These calculated values have been blurred a little, so none is exact

When the complex formed by a Sc atom occupying a Zr lattice site and an O monovacancy in monoclinic zirconia is calculated with approximate DFT-HSE06, the (0/+) charge transition level above the VBM is 3.88 eV.
When the complex formed by a S atom occupying a C lattice site and the O interstitial in 4H-silicon carbide (space group P6_3mc) is calculated with approximate DFT-HSE06 (remark: at or just beyond a band edge in HSE06), the (-/0) charge transition level above the VBM is 3.19 eV.
We ran approximate DFT-HSE06 on the complex formed by a B atom occupying an Al lattice site and a Zr atom occupying an Al lattice site in wurtzite aluminum nitride and found that its (0/+) charge transition level above the VBM is 4.05 eV.
We ran approximate DFT-HSE06 on the complex formed by a F atom occupying an O lattice site and the H interstitial in alpha-quartz germanium dioxide (space group P3_121) and found that its (0/2+) charge transition level above the VBM is 3.01 eV.
We ran approximate DFT-HSE06 on the complex formed by a Li atom occupying a Ga lattice site and a Mg atom occupying a Ga lattice site in wurtzite gallium nitride and found that its (2-/-) charge transition level above the VBM is 0.81 eV.